Estimates for ideal, clean interfaces

ML-r2SCAN+rVV10 run on Pm-3m SmRh(100)/I4_1/a SrWO4(001) interface (remark: this method failed a lab check: work of separation) finished: separation work = 1.56 J/m^2
ML-r2SCAN+rVV10 run on F-43m CuI(110) on Pnma SrY2O4(001) finished: separation work = 0.57 J/m^2
ML-r2SCAN+rVV10 run on P-6m2 TaN(10-10)/Cmcm Sr2Ta2O7(010) interface (remark: this method failed a lab check: work of separation) finished: separation work = 0.86 J/m^2
ML-r2SCAN+rVV10 run on Sr(001) on NiSi2(110) (fluorite structure) (remark: this method has passed no lab check, and failed one on pairs that react) finished: ideal work of separation (W_sep) = 1.94 J/m^2
ML-r2SCAN+rVV10 run on Pm-3m TmMg(100) on R-3m Bi(01-12) finished: separation work = 2.04 J/m^2
ML-r2SCAN+rVV10 run on Fm-3m Fe3Al(111)/Im-3m Fe(110) interface finished: separation work = 4.4 J/m^2
ML-r2SCAN+rVV10 run on Cmc21 Bi2SiO5(100) on I4/mmm Sr2TiO4(001) finished: separation work = 1.45 J/m^2
ML-r2SCAN+rVV10 run on P4_2/mnm GeO2(110)/Fm-3m Mg2Ge(110) interface finished: separation work = 2.02 J/m^2
ML-r2SCAN+rVV10 run on Fm-3m Al(110) on Fm-3m Ni(100) finished: separation work = 4.16 J/m^2
ML-r2SCAN+rVV10 run on Pm-3m LaPd3(110)/F-43m BN(110) interface (remark: this method failed a lab check: work of separation) finished: separation work = 1.69 J/m^2
ML-r2SCAN+rVV10 run on P-4m2 HgCdTe2(001) [zincblende (100)] on P-3m1 SrMg2Bi2(10-11) finished: separation work = 0.55 J/m^2
ML-r2SCAN+rVV10 run on K(110) on HfO2(001) (baddeleyite structure) (remark: this method failed a lab check: a work of adhesion's change between two substrates) finished: ideal work of separation (W_sep) = 0.81 J/m^2
ML-r2SCAN+rVV10 run on P6_3/mmc Ti2GaC(0001)/I-42m Cu2ZnSiTe4(103) interface (remark: this method failed a lab check: work of separation) finished: separation work = 2.86 J/m^2
ML-r2SCAN+rVV10 run on Pm-3m TmIn3(111)/Fm-3m Rh(111) interface finished: separation work = 3.53 J/m^2
ML-r2SCAN+rVV10 run on P4/nmm LaSF(101) on Fd-3m Si(100) finished: separation work = 1.54 J/m^2
ML-r2SCAN+rVV10 run on P6_3/mmc V2AlC(0001)/P4/mbm Hf3Ge2(100) interface finished: separation work = 3.8 J/m^2
ML-r2SCAN+rVV10 run on I4/m Ba2CaWO6(101)/P-3m1 Pr2O3(0001) interface finished: separation work = 1.02 J/m^2
ML-r2SCAN+rVV10 run on Mg(0001)–polar orthorhombic hafnia-structured HfO2(210) interface (remark: this method failed a lab check: a work of adhesion's change between two substrates) finished: ideal work of separation (W_sep) = 1.15 J/m^2
ML-r2SCAN+rVV10 run on Pnma HfSi(210)/I4_1/a CaMoO4(001) interface (remark: this method failed a lab check: work of separation) finished: separation work = 1.45 J/m^2
ML-r2SCAN+rVV10 run on P4/mbm V3B2(100)/P4_2/mnm RuO2(101) interface finished: separation work = 4.67 J/m^2
ML-r2SCAN+rVV10 run on I4/mmm In(001)/Fm-3m CaO(100) interface (remark: this method failed a lab check: work of separation) finished: separation work = 0.65 J/m^2
ML-r2SCAN+rVV10 run on P2_1/m In6S7(100)/P-4m2 AlGaAs2(100) [zincblende (110)] interface finished: separation work = 1.08 J/m^2
ML-r2SCAN+rVV10 run on P63/mmc Mg(0001) on I-42m Cu2CdSiTe4(103) (remark: this method failed a lab check: work of separation) finished: separation work = 0.87 J/m^2
ML-r2SCAN+rVV10 run on I4_1/amd Mo2N(001)/P4_2/mmc PtS(001) interface (remark: this method failed a lab check: work of separation) finished: separation work = 2.09 J/m^2
ML-r2SCAN+rVV10 run on F-43m LiAlSi(110)/P4_2/mnm TiO2(110) interface finished: separation work = 1.23 J/m^2
ML-r2SCAN+rVV10 run on Im-3m W(100)/Cmcm TaB(111) interface finished: separation work = 5.7 J/m^2
ML-r2SCAN+rVV10 run on P4_2/mnm MoO2(001)/I-43d Cu15Si4(100) interface finished: separation work = 2 J/m^2
ML-r2SCAN+rVV10 run on Ag(001)–Bi2O3(−101) interface (remark: this method failed a lab check: a work of adhesion's change between two substrates) finished: ideal work of separation (W_sep) = 0.8 J/m^2
ML-r2SCAN+rVV10 run on C2/m CoGe(001) on P63/mmc Nd(0001) finished: separation work = 3.61 J/m^2
ML-r2SCAN+rVV10 run on P6/mmm YSi2(11-20) on I4/mmm Pa(101) finished: separation work = 2.69 J/m^2
ML-r2SCAN+rVV10 run on I4/mmm Pa(110)/P6/mmm LaGa2(0001) interface finished: separation work = 2.94 J/m^2
ML-r2SCAN+rVV10 run on P6_3/mmc Os(0001)/Pnma CuSbS2(001) interface (remark: this method failed a lab check: work of separation) finished: separation work = 2.19 J/m^2